Estimates for ideal, clean interfaces

1. Pt(111) deposited on ZrSiS(001): ML-predicted r2SCAN+rVV10 interface separation energy 2 J/m²
2. SnSe(100) [Pnma] deposited on KCl(110): ML-predicted r2SCAN+rVV10 interface separation energy 0.3 J/m²
3. Be(0001) in contact with baddeleyite-type HfO2(111): ML-predicted r2SCAN+rVV10 (remark: this method failed a lab check: a work of adhesion's change between two substrates) work of interfacial separation per unit area 1.1 J/m²
4. AlInAs2(112) [zincblende (110)] deposited on Ge(110): ML-predicted r2SCAN+rVV10 interface separation energy 2 J/m²
5. Mo3Te4(10-11) deposited on MnGa(001): ML-predicted r2SCAN+rVV10 interface separation energy 1.8 J/m²
6. LaRu2(110) deposited on LiI(110): ML-predicted r2SCAN+rVV10 (remark: this method failed a lab check: work of separation) interface separation energy 0.9 J/m²
7. Fm-3m Cu(100) on P63/mmc Tl(10-11): ML-predicted r2SCAN+rVV10 interface separation energy 1.8 J/m²
8. YB12(110) deposited on IrF3(01-12): ML-predicted r2SCAN+rVV10 (remark: this method failed a lab check: work of separation) interface separation energy 2.5 J/m²